These notes report only estimates from a machine-learned model of what the named methods would give, not calculations or measurements. Some random noise has been added.

The binding energy (positive if they attract) (between neutral defects) obtained with ML-HSE06 hybrid DFT for a vanadium substitutional on Si neighboring a Ba substitutional on Ge in zinc blende Si0.5Ge0.5 (alloy in an ordered configuration) is 3.09 eV.
Checked the ML-HSE06 hybrid DFT pairing energy for neutral pair from neutral constituents (energy cost of separating the pair) for the cobalt–zirconium complex (Co$_\text{i}$–Zr$_\text{i}$) in Si and got 1.2 eV.
With the ML-r2SCAN meta-GGA functional, the impurity-modified work of separation for the CuAu(101)/TaB(111) junction incorporating 12.9 fluorine atoms per square nanometre (remark: not checked against measurements) works out to about 0.1 J/m^2.
The ML-HSE06 hybrid DFT data give the pair binding energy (energy released on pairing) for neutral pair from neutral constituents for the barium-silver pair (Ba_Ge–Ag_i) in α-germanium as about 2.26 eV.
Next is the NbB/Ge(111) interface with one silicon atom in place of a host Ge atom (remark: an idealized interface), where ML-r2SCAN meta-GGA puts the segregation energy at about -0.2 eV.
Here the association energy for neutral pair from neutral constituents (> 0 is attractive) for a Fe-for-Ge substitution neighboring a Li-for-Ge substitution (Fe$_{\mathrm{Ge}}$–Li$_{\mathrm{Ge}}$) in zinc-blende SiGe (F$\bar{4}$3m, No. 216, long-range-ordered alloy) is given by ML-HSE06 hybrid DFT as 1.24 eV.
Turning to an interstitial iron atom in the interfacial region of Sr5Ge3/SiGe(001) (remark: an idealized interface), the ML-r2SCAN meta-GGA interface segregation energy (referenced to the dopant inside the semiconductor, negative if the best interface site attracts it) amounts to -1.11 eV.
Estimated stepwise interstitial binding energy for interstitial palladium added to the Te2V complex in diamond cubic Si (Fd-3m) (remark: all defects neutral) (ML-HSE06 hybrid DFT): 2.2 eV.
This section concerns a single platinum interstitial added to a vacant site bordered by one Be in substitutional positions in Si-I, whose interstitial binding energy (relative to the existing neutral cluster and a distant neutral interstitial, positive if bound) in ML-HSE06 hybrid DFT is about 4.7 eV.
This section concerns the Cd(0001)/LaOBr(001) interface with 8.7e14 carbon atoms per square centimetre (remark: not checked against measurements), whose work of adhesion (energy per area to part the interface into relaxed surfaces, leaving the impurity where the energy is lower) in ML-r2SCAN meta-GGA is about 0.1 J/m^2.
The E_bind for neutral defects (> 0 is attractive) obtained with ML-HSE06 hybrid DFT for a vacancy of Ge next to Br on Ge's site in diamond-cubic Ge (Fd-3m) is 2.44 eV.
Question: For the interface between Al(111) and TaB(101) containing sulfur at 10.2 atoms per nm² (remark: not checked against measurements), what is the interfacial work of separation (both surfaces relaxed, impurity retained by the one that binds it more strongly) in ML-r2SCAN meta-GGA? Answer: about 0.8 J/m^2.
Within the ML-HSE06 hybrid DFT approximation, the Eb (positive = bound) for neutral pair from neutral constituents for a substitutional barium impurity at the silicon site neighboring a substitutional strontium impurity at the germanium site in zinc-blende SiGe (ordered mixed crystal) takes the value 2.5 eV.
Turning to the CuTe/Si(110) interface with an extra nickel atom between lattice sites (remark: an idealized interface), the ML-r2SCAN meta-GGA interface segregation energy amounts to -1.31 eV.
This section concerns a film of In(101) on Sr-ended SrVO3(001) with nitrogen at a coverage of 0.62 ML at the interface (remark: not checked against measurements), whose separation energy per unit area (after relaxation, impurity kept on the side that minimizes the energy) in ML-r2SCAN meta-GGA is about 0.0 J/m^2.
According to ML-HSE06 hybrid DFT, the binding energy (positive if they attract) (between neutral defects) for Ge_Zr-Ni_Zr in baddeleyite (ZrO2) equals about 0.5 eV.
In the case of the W(110)/WSi2(101) boundary decorated with chlorine at an areal density of 8.6 nm^-2 (remark: not checked against measurements), the relaxed work of separation (impurity left on the energetically preferred surface) from ML-r2SCAN meta-GGA is 0.0 J/m^2.
